Surrogate-model predictions

{"compound": "GaAs", "space_group": "F-43m", "system": "Nb migration by the interstitial mechanism, zinc-blende, charge +1", "method": "ML-estimated hybrid DFT (HSE06)", "migration barrier [eV]": 1.49}
{"compound": "3C-SiC", "space_group": "F-43m", "system": "complex formed by a germanium dopant on a silicon site and the chromium interstitial", "method": "ML-predicted hybrid DFT (HSE06)", "remark": "shallow levels aren't counted", "(+3/+2) charge transition level above the VBM [eV]": 0.18}
{"compound": "monoclinic HfO₂", "system": "complex formed by a manganese dopant on a hafnium site and a tin dopant on a hafnium site", "method": "ML-predicted hybrid DFT (HSE06)", "binding energy of the complex ((Mn(Hf)-Sn(Hf))⁻² from Mn(Hf)⁻² + Sn(Hf)⁰, positive means attraction) [eV]": 0.09}
{"compound": "bixbyite In2O3", "space_group": "Ia-3", "system": "Al on In's site next to Ca on In's site", "method": "ML-hybrid DFT (HSE06)", "binding energy of the complex (neutral defects, positive means attraction) [eV]": 0.44}
{"compound": "CuAu-type InGaAs₂", "system": "complex formed by a scandium dopant on a gallium site and a gallium vacancy defect, atomically ordered alloy", "method": "ML-estimated hybrid DFT (HSE06)", "binding energy of the complex (neutral defects, positive means attraction) [eV]": 0.16}
{"compound": "wurtzite AlN", "system": "complex formed by an indium dopant on an aluminum site and a nitrogen self-interstitial", "method": "ML-hybrid DFT (HSE06)", "binding energy of the complex ((In(Al)-Nᵢ)⁺¹ from In(Al)⁰ + Nᵢ⁺¹, positive means attraction) [eV]": -0.2}
{"compound": "B4 ZnO", "system": "complex formed by a molybdenum dopant on a zinc site and a sodium dopant on a zinc site", "method": "ML-estimated hybrid DFT (HSE06)", "remark": "shallow levels aren't counted", "(+1/0) charge transition level above the VBM [eV]": 2.32}
{"compound": "Ge-I", "system": "complex formed by a substitutional sulfur impurity and the oxygen interstitial", "method": "ML-estimated hybrid DFT (HSE06)", "remark": "shallow levels aren't counted", "(+2/+1) charge transition level above the VBM [eV]": 0.28}
{"compound": "rutile SnO₂", "space_group": "P4₂/mnm", "system": "complex formed by a potassium dopant on a tin site and a strontium dopant on a tin site", "method": "surrogate hybrid DFT (HSE06)", "binding energy of the complex (neutral defects, positive means attraction) [eV]": 2.27}
{"compound": "beta-Ga₂O₃", "system": "complex formed by a boron dopant on a gallium site and a boron dopant on a gallium site", "method": "ML-predicted hybrid DFT (HSE06)", "remark": "shallow levels aren't counted", "(+1/0) charge transition level above the VBM [eV]": 0.94}
{"compound": "cubic diamond (C)", "system": "complex formed by a substitutional indium impurity and the hydrogen interstitial", "method": "surrogate hybrid DFT (HSE06)", "binding energy of the complex ((In(C)-Hᵢ)⁻² from In(C)⁻¹ + Hᵢ⁻¹, positive means attraction) [eV]": -1.12}
{"compound": "monoclinic ZrO₂", "system": "complex formed by the copper interstitial and the potassium interstitial", "method": "surrogate hybrid DFT (HSE06)", "remark": "shallow levels aren't counted", "(+3/+2) charge transition level above the VBM [eV]": 2.12}
{"compound": "InGaZnO₄", "space_group": "P2/m", "system": "complex formed by a silicon dopant on a gallium site and a gallium vacancy defect, atomically ordered alloy", "method": "ML-hybrid DFT (HSE06)", "binding energy of the complex ((Si(Ga)-Vac(Ga))⁺¹ from Si(Ga)⁺¹ + Vac(Ga)⁰, positive means attraction) [eV]": 0.59}
{"compound": "MgO", "space_group": "Fm-3m", "system": "complex formed by an indium dopant on a magnesium site and a phosphorus dopant on an oxygen site", "method": "surrogate hybrid DFT (HSE06)", "remark": "shallow levels aren't counted", "(0/-1) charge transition level above the VBM [eV]": 6.44}
{"compound": "α-Al₂O₃", "system": "complex formed by a beryllium dopant on an aluminum site and an yttrium dopant on an aluminum site", "method": "estimated hybrid DFT (HSE06)", "binding energy of the complex (neutral defects, positive means attraction) [eV]": 0.51}
{"compound": "alpha-quartz GeO₂", "space_group": "P3₁21", "system": "complex formed by a carbon dopant on a germanium site and a hafnium dopant on a germanium site", "method": "ML-hybrid DFT (HSE06)", "remark": "shallow levels aren't counted", "(+1/0) charge transition level below the CBM [eV]": 4.53}